Estimated by a model fitted to DFT

Task: estimate the estimated HSE06 result for a complex of N at a Si site and O substituting for C in 4H-SiC (remark: shallow levels aren't counted).
Answer: ε(0/-1) referenced to the valence band edge 2.92 eV

Q: What does surrogate HSE06 give for one P atom in place of a host O atom paired with Nb occupying one Hf site at nearest-neighbour distance in polar orthorhombic HfO2?
A: The Fermi-level-dependent binding energy at the host's own trapped hole's level is -0.74 eV.